Estimates for ideal, clean interfaces

## Au(001)/C49-structured TiSi2(111)
estimated r2SCAN+rVV10 results
remark: this method has passed no lab check, and failed one on pairs that react
work of separation: 2.25 J/m²

## tetragonal FePt(101)/B2 TbMg(110) junction
estimated r2SCAN+rVV10 results
work of separation: 3.18 J/m²

## P63/mmc Ti2AlC(0001) on P63/mmc K3Bi(10-10)
estimated r2SCAN+rVV10 results
remark: this method failed a lab check: work of separation
work of separation: 1 J/m²

## P-3m1 Mg3Sb2(0001) on F-43m ZnS(111)A
estimated r2SCAN+rVV10 results
work of separation: 1.02 J/m²

## Im-3m Na(110) on Fm-3m AgBr(110)
estimated r2SCAN+rVV10 results
remark: this method failed a lab check: work of separation
work of separation: 0.89 J/m²

## Pu2C3-type Y2C3(100)/cubic Yb(100) junction
estimated r2SCAN+rVV10 results
work of separation: 1.88 J/m²

## tetragonal CdGeAs2(101)/β-PbF2(110) junction
estimated r2SCAN+rVV10 results
work of separation: 0.43 J/m²

## Zr(0001)/N-terminated MoN(11−20)
estimated r2SCAN+rVV10 results
remark: this method has passed no lab check, and failed one on pairs that react
work of separation: 4.43 J/m²

## trigonal Ti2O(0001)/trigonal MgBr2(0001) junction
estimated r2SCAN+rVV10 results
remark: this method failed a lab check: work of separation
work of separation: 0.38 J/m²

## L12 VRh3(100)/tetragonal HfO2(100) junction
estimated r2SCAN+rVV10 results
remark: this method failed a lab check: work of separation
work of separation: 2.23 J/m²

## hexagonal NiSb(0001)/monoclinic InTaO4(110) junction
estimated r2SCAN+rVV10 results
remark: this method failed a lab check: work of separation
work of separation: 1.73 J/m²

## cubic SrHg(110)/1:2 ordered perovskite Ba3MgNb2O9(10-12) junction
estimated r2SCAN+rVV10 results
remark: this method failed a lab check: work of separation
work of separation: 1.33 J/m²

## cubic ScAl3(110)/fcc Ag(111) junction
estimated r2SCAN+rVV10 results
work of separation: 2 J/m²

## hexagonal Ti2GaC(0001)/tetragonal YB4(110) junction
estimated r2SCAN+rVV10 results
work of separation: 4.54 J/m²

## P-421m BaSe3(100) on Fm-3m BaTe(100)
estimated r2SCAN+rVV10 results
work of separation: 0.35 J/m²

## Bi(0001)/CdF2(111)
estimated r2SCAN+rVV10 results
remark: this method failed a lab check: a work of adhesion's change between two substrates
work of separation: 0.41 J/m²